Estimated by a model fitted to DFT

ML-predicted r2SCAN+rVV10 gives I4/mcm Fe2B(101) on Immm K2PtS2(011) (remark: this method failed a lab check: work of separation) a work of separation (WoS) of 0.67 J/m2.

ML-predicted r2SCAN+rVV10 gives P-62m Pt2Ge(10-10) on P63/mmc NiSb(0001) a work of separation (WoS) of 3.49 J/m2.

ML-predicted r2SCAN+rVV10 predicts that cubic CdS(100)/Ba2MgWO6(100) has a work of separation (WoS) of 1.2 J/m2.

ML-predicted r2SCAN+rVV10 gives Fm-3m VN(100) on P63/mmc Ti2AlN(0001) a work of separation (WoS) of 4.23 J/m2.

ML-predicted r2SCAN+rVV10 predicts that Pm-3m LaCd(111) on Pm-3m FeNi3(111) has a work of separation (WoS) of 3.03 J/m2.

ML-predicted r2SCAN+rVV10 predicts that I4/mcm KInTe2(110) on R-3m CdCN2(11-20) has a work of separation (WoS) of 0.82 J/m2.

ML-predicted r2SCAN+rVV10 predicts that PrScO3(100)/ZnGa2O4(110) has a work of separation (WoS) of 2.66 J/m2.

ML-predicted r2SCAN+rVV10 gives LaSb(100)/YPtSb(100) (remark: this method failed a lab check: work of separation) a work of separation (WoS) of 1.89 J/m2.

ML-predicted r2SCAN+rVV10 gives Pd13Te3(100)/cubic GaN(100) (remark: this method failed a lab check: work of separation) a work of separation (WoS) of 3.68 J/m2.

ML-predicted r2SCAN+rVV10 predicts that ThNi2(0001)/Pt2Si(112) has a work of separation (WoS) of 3.67 J/m2.

ML-predicted r2SCAN+rVV10 predicts that HfRu(100)/SiO2(110) [I-42d] (remark: this method failed a lab check: work of separation) has a work of separation (WoS) of 2.99 J/m2.

ML-predicted r2SCAN+rVV10 gives Fm-3m HfN(100) on R-3m Ca2PI(10-14) (remark: this method failed a lab check: work of separation) a work of separation (WoS) of 0.85 J/m2.